Values estimated by a neural network for possibly hypothetical materials

Task: estimate the ML-r2SCAN+rVV10 with HSE06 band edges result for Ge on In's site in Sr3InAs3 in P-1 (remark: further charges may be stable).
Answer: trap level E_t − E_v (0/-1) 1.1 eV